{"formula": "Cmcm LaRh(010) on Pmc21 AlInN2(010) [wurtzite (10-10)]", "xc": "ML-r²SCAN+rVV10 with HSE06 band edges", "remark": "this method failed a lab check", "Schottky barrier Φn [eV]": 0.71}
{"formula": "LuThAl6Zn8Au3", "sg": "P2/m", "xc": "ML-r2SCAN", "ρ(300 K) [μΩ cm]": 21.1}
{"formula": "LaCu2(0001) contact on BeTe(100), coincidence cell 2", "xc": "ML-r²SCAN+rVV10 with HSE06 band edges", "remark": "this method failed a lab check", "Schottky barrier Φn [eV]": 1.41}
{"formula": "GaOF", "sg": "R-3m", "xc": "ML-r²SCAN, quasi-harmonic to first order", "r²SCAN orientation-averaged coefficient of linear thermal expansion at 300 K [ppm/°C]": 10.8}
{"formula": "RbLuO2(0001)/PbS(110) interface", "xc": "ML-r²SCAN+rVV10", "remark": "this method failed a lab check", "work of separation (WoS) [J m⁻²]": 0.30}
{"formula": "amorphous SiO2/HfO2 gate stack with 10.9×10¹⁴ cations/cm² in its 50% Tb–50% Zr oxide dipole layer", "xc": "ML-r2SCAN", "remark": "a learned potential made the glass; this method failed a lab check; the HfO2 is largely crystalline", "change in threshold voltage [V]": -0.247}
{"formula": "K3Sc4AgO8", "sg": "I4/mcm", "case": "interstitial O", "xc": "ML-HSE06", "remark": "further charges may be stable", "(0/-) charge transition level above the VBM [eV]": 1.48}
{"formula": "Ba4Zn3Cu3SiIrPd4", "sg": "Pmm2", "xc": "ML-r2SCAN", "shear modulus μ [GPa]": 21.3}
{"formula": "GaAl11O17", "sg": "P63/mmc", "xc": "ML-r2SCAN", "bulk elastic modulus [GPa]": 169}
{"formula": "Nb4W5Sb(110) surface", "sg": "P4/m", "xc": "ML-r2SCAN", "surface energy [J m⁻²]": 2.37}
{"formula": "Ta3Bi(PO4)6", "sg": "P-42c", "xc": "ML-r2SCAN", "remark": "without LO-TO splitting", "ω_max(Γ) [1/cm]": 1274}
{"formula": "RbLi(NO3)2", "sg": "Pc", "xc": "ML-GW (G0W0@r²SCAN)", "estimated bandgap energy [eV]": 7.95}
{"formula": "Ti3GeCo2N", "sg": "F-43m", "xc": "ML-r2SCAN", "estimated bandgap energy [eV]": 0.00}
{"formula": "Ag3InF6", "sg": "P-31c", "xc": "ML-r²SCAN+rVV10", "conduction-band effective mass [m0]": 0.46}
{"formula": "Sn2Al2Te5(0001) surface", "sg": "P-3m1", "xc": "ML-r2SCAN", "surface energy [J m⁻²]": 0.03}
{"formula": "amorphous AlBiNbTaOx (Al:Bi:Nb:Ta = 58:29:7:6)", "xc": "ML-r2SCAN", "remark": "a learned potential made the glass", "total dielectric constant (electronic + ionic)": 15.4}
{"formula": "Nb3Au2/GaN(000-1) stack", "xc": "ML-r²SCAN with HSE06 band edges", "remark": "this method failed a lab check", "Schottky barrier Φn [eV]": 1.02}
{"formula": "LaTaO4(001)/RbErS2(10-14)", "xc": "ML-r²SCAN+rVV10 with HSE06 band edges", "remark": "4f levels left out", "Ev(LaTaO4) - Ev(RbErS2) [eV]": -1.96}
{"formula": "Co9O11", "sg": "Fmm2", "case": "(001) surface", "xc": "ML-r2SCAN", "meta-GGA (r2SCAN) adsorption energy for *S [eV]": -0.09}
{"formula": "BaMn2(PO4)2(010) surface", "sg": "C2", "xc": "ML-r²SCAN+U+rVV10", "VBM depth below vacuum [eV]": 5.72}
{"formula": "Mo3Ru on amorphous Al2O3", "xc": "ML-r2SCAN", "remark": "a learned potential made the glass", "unrelaxed W_sep [J m⁻²]": 2.28}
{"formula": "FeMgV2O6", "sg": "P1", "xc": "ML-r²SCAN+U", "formation energy [eV/atom]": -2.42}
{"formula": "amorphous SiO2/HfO2 with an oxide layer of 50% V and 50% Zr", "xc": "ML-r2SCAN", "remark": "a learned potential made the glass; this method failed a lab check; the HfO2 is largely crystalline", "change in threshold voltage [V]": -0.164}
{"formula": "Nb12Ni5Ir5Rh2", "sg": "C2/m", "xc": "ML-r2SCAN", "estimated bandgap energy [eV]": 0.00}
{"formula": "SrSnO3(001)/LiCl(100)", "xc": "ML-r²SCAN+rVV10 with HSE06 band edges", "Ev(SrSnO3) - Ev(LiCl) [eV]": 0.25}
{"formula": "La4NbGe8W7C4", "sg": "P-3m1", "xc": "ML-r2SCAN", "estimated bandgap energy [eV]": 0.00}
{"formula": "La2PdS5", "sg": "Pnma", "case": "La_i defect, at the chemical potential limit most favorable to the defect", "xc": "ML-r²SCAN with HSE06 band edges", "remark": "further charges may be stable", "formation energy (EF = Eg/2) [eV]": 3.61}
{"formula": "Ba2CaSO6(111) surface", "sg": "Fm-3m", "xc": "ML-r2SCAN", "surface energy [J m⁻²]": 1.08}
{"formula": "CaMgSiO4", "sg": "Pnma", "xc": "ML-r2SCAN", "high-frequency relative permittivity": 2.77}
{"formula": "amorphous TaMgOx (Ta:Mg = 69:31)", "xc": "ML-r²SCAN+rVV10", "remark": "a learned potential made the glass", "formation energy per atom (E_form) [eV/atom]": -3.05}
{"formula": "ZnIn2TeSe3", "sg": "P1", "case": "Si_Zn defect", "xc": "ML-HSE06", "remark": "further charges may be stable", "(0/-) charge transition level above the VBM [eV]": 1.97}
{"formula": "amorphous InGaZrOx (In:Ga:Zr = 68:18:14)", "xc": "ML-r²SCAN+rVV10", "remark": "a learned potential made the glass", "formation energy per atom (E_form) [eV/atom]": -2.10}